| Crystal | Symmetry | Method | A^U |
|---|---|---|---|
| ZrNi$_{3}$In$_{2}$C$_{2}$ | No. 156 | ML-r²SCAN | 0.3 |
| Ca2PdGa8 | P4/mmm | ML-r²SCAN | 0.12 |